Machine-learning estimates (not calculations)

## C$_9$H$_{17}$ClO$_6$ (space group P2$_1$), neutral oxygen monovacancy (V$_{\mathrm{O}}$), under oxygen-rich conditions
ML-r²SCAN+rVV10 results
defect formation energy: 2.52 eV

## Y$_3$ScS$_6$ (space group Ia-3), scandium-site zirconium (Zr$_{\mathrm{Sc}}$), growth conditions giving the lowest defect formation energy
ML-r²SCAN with HSE06 band edges results
remark: further charges may be stable
formation energy with Fermi level in mid gap: -0.73 eV

## Sc2VW5Re (space group I4mm)
ML-DFT (r2SCAN) results
bulk modulus: 203 GPa

## Hf$_4$CuSi$_4$/c-BN (110) metal-semiconductor junction
ML-DFT (r2SCAN) results
interface energy: 2.99 J/m²

## Hf2Ti3N4 (space group C2/m), (30-1) surface
ML-DFT (r2SCAN) results
work function: 2.87 eV

## non-crystalline Se$_{0.45}$As$_{0.36}$S$_{0.19}$
ML-r²SCAN+rVV10 results
remark: a learned potential made the glass
formation energy: -0.03 eV/atom

## Nd2Al2Fe6Si4C (space group C2/m)
ML-DFT (r2SCAN) results
mean linear thermal expansion at 300 K: 9.1 ppm/K

## Mg$_6$Sn$_2$PbO$_{12}$ (space group Cmce)
ML-r²SCAN+U results
energy of formation: -2.38 eV per atom

## a-Sr$_{0.5}$Ta$_{0.5}$O$_{1.07}$N$_{0.46}$ gate dielectric on InAs
ML-r²SCAN with hybrid band edges results
remark: a learned potential made the glass; this method failed a lab check
electron barrier: 2.89 eV

## TaTi$_3$CS$_3$O$_{16}$ (space group P4mm)
ML-r²SCAN and r²SCAN+rVV10 results
static permittivity: 10.9

## K3OBr (space group Pm-3m)
ML-r²SCAN, quasi-harmonic to first order results
mean linear thermal expansion at 300 K by r2SCAN: 31.2 10⁻⁶/K

## LiIn$_2$Si$_{11}$As$_7$ (space group P6$_3$/mmc)
ML-DFT (r2SCAN) results
energy of formation: -0.10 eV per atom

## non-crystalline Hf$_{0.75}$Al$_{0.2}$Y$_{0.05}$O$_{1.88}$
ML-r²SCAN+rVV10 results
remark: a learned potential made the glass
formation energy: -3.65 eV/atom

## CsCaP (space group P4/nmm)
ML-HSEsol results
static permittivity: 12.2

## NbSe$_2$/1L-α-In$_2$Se$_3$ (tetrahedral In down)
ML-r²SCAN+rVV10 results
unrelaxed work of separation: 0.24 J/m²

## CdIn$_2$O$_4$ (1 1 1) surface (space group Fd-3m)
ML-DFT (r2SCAN) results
adsorption energy of H by r2SCAN: -1.07 eV